The numbers that follow are not calculations or measurements: all are machine-learned estimates of what the specified method would give. Some random noise has been added.

[estimated r2SCAN+rVV10] The relaxed work of adhesion for the interface between Ni(111) and ZrN(110) (rock salt structure) containing 5.6 N atoms per square nanometre (remark: this method has passed no lab check, and failed one on pairs that react) is about 3.1 J/m2.
Method: estimated HSE06; property: overall cluster binding energy (all species neutral, positive when more stable than the fully separated parts); structure: a single SNV defect in silicon; value: 5.3 eV.
For Se substituting for Si paired with a single S atom replacing Si at nearest-neighbour distance in Si, the binding energy (energy released when two neutral defects form a neutral pair) expected from estimated HSE06 is about 2.01 eV.
The film-substrate work of separation (including relaxation, with the impurity remaining on the surface where it is more stable) for Ca(001) in contact with Ga2O3(100) (β-gallia structure) across an interface containing 1.4e15 atoms/cm² of Mg (remark: not checked against measurements), according to estimated r2SCAN, is 1.1 J/m2.
With exchange and correlation described by estimated r2SCAN, the segregation energy (negative when the best interface site is more stable than a site inside the semiconductor) for the Pt3Si (cementite type)/Ge(001) heterointerface hosting Bi on a host lattice site (remark: an idealized interface) is about -1.69 eV.
Result for a dopant-vacancy complex of composition S3V in silicon with Ni at an interstitial site attached (remark: all defects neutral), estimated HSE06 level, incremental interstitial binding energy: 1.2 eV.
